Approximate values from a learned model (not calculations):

Task: estimate the ML-r²SCAN result for monoclinic MgSc3Co3Si (Pc).
Answer: log moment slope with log volume 1.89

Q: What does ML-r²SCAN give for tetragonal Gd4Ge2Bi (I-42d)?
A: The log moment slope with log volume is 0.07.

Q: What does ML-r²SCAN give for orthorhombic iron dioxide (Pbcn)?
A: The log moment slope with log volume is 0.32.

Q: What does ML-r²SCAN give for tetragonal Y2FeIr3Sb4 (P-4m2)?
A: The log moment slope with log volume is 0.93.

Q: What does ML-r²SCAN give for tetragonal Fe3Co7Ni8 (I4/mmm)?
A: The log moment slope with log volume is 0.46.

Q: What does ML-r²SCAN give for orthorhombic Co4Pd5 (Immm)?
A: The log moment slope with log volume is 0.25.

Q: What does ML-r²SCAN give for tetragonal Hf4FeCu3 (P4/mmm)?
A: The log moment slope with log volume is 2.52.

Q: What does ML-r²SCAN give for tetragonal Fe2CoNi2Pd2 (P4/nbm)?
A: The log moment slope with log volume is 0.37.

Q: What does ML-r²SCAN give for monoclinic NiInTiS3 (P21/m)?
A: The log moment slope with log volume is 3.10.

Q: What does ML-r²SCAN+U give for cubic Cu2MnTiO6 (Fm-3m)?
A: The log moment slope with log volume is 0.62.

Task: estimate the ML-r²SCAN result for monoclinic Cu5Sn (C2/m).
Answer: log moment slope with log volume 1.37

Q: What does ML-r²SCAN give for monoclinic TiZrRuZn (P2/c)?
A: The log moment slope with log volume is 4.21.

Task: estimate the ML-r²SCAN+rVV10 result for orthorhombic Rb2Fe3Se4 (Ibam).
Answer: log moment slope with log volume 0.15

Task: estimate the ML-r²SCAN result for tetragonal Cu4MnS5 (I-4).
Answer: log moment slope with log volume 1.05

Task: estimate the ML-r²SCAN result for Ca4Eu6Cd10Bi15 (C2/m).
Answer: log moment slope with log volume -0.03

Task: estimate the ML-r²SCAN+rVV10 result for rhombohedral TlEuSe2 (R-3m).
Answer: log moment slope with log volume 0.08

Q: What does ML-r²SCAN+U give for V3O2H6 (P-1)?
A: The log moment slope with log volume is 0.48.

Q: What does ML-r²SCAN give for monoclinic MnPtAu (Cm)?
A: The log moment slope with log volume is 0.33.

Q: What does ML-r²SCAN give for rhombohedral Sr2CaRuO6 (R-3)?
A: The log moment slope with log volume is 0.03.

Q: What does ML-r²SCAN give for hexagonal TiMnAl2Ni11Se6 (P-6m2)?
A: The log moment slope with log volume is 0.52.

Task: estimate the ML-r²SCAN result for orthorhombic caesium ruthenate (Pnma).
Answer: log moment slope with log volume 0.01

Task: estimate the ML-r²SCAN result for tetragonal Hf3Al9GeMo3Au16 (P4/mmm).
Answer: log moment slope with log volume 4.10

Task: estimate the ML-r²SCAN result for Mg2AlCu2GaO7 (Ima2).
Answer: log moment slope with log volume 0.08

Task: estimate the ML-r²SCAN+U+rVV10 result for Co3Ni2Pd8Cl8 (P-1).
Answer: log moment slope with log volume 0.18

Q: What does ML-r²SCAN give for orthorhombic Ir3C (Cmcm)?
A: The log moment slope with log volume is 6.12.

Task: estimate the ML-r²SCAN result for monoclinic TbFe4Cu2Si9 (Cm) (remark: 4f moments left out).
Answer: log moment slope with log volume 5.90

Task: estimate the ML-r²SCAN+U result for trigonal Sr2MnScO5 (P3).
Answer: log moment slope with log volume 0.19

Q: What does ML-r²SCAN give for hexagonal Ti3Cu2Ru (P-6)?
A: The log moment slope with log volume is 1.96.

Task: estimate the ML-r²SCAN result for tetragonal AgNi2ScS4 (P-42m).
Answer: log moment slope with log volume 0.56

Task: estimate the ML-r²SCAN+U result for rhombohedral MnHf2SnO6 (R3).
Answer: log moment slope with log volume 0.06

Q: What does ML-r²SCAN give for monoclinic K3Eu6Ti2Si4Tc6O15 (Cm)?
A: The log moment slope with log volume is 0.04.

Q: What does ML-r²SCAN+U give for Ba2Mn4As3PO16 (C2/m)?
A: The log moment slope with log volume is 0.04.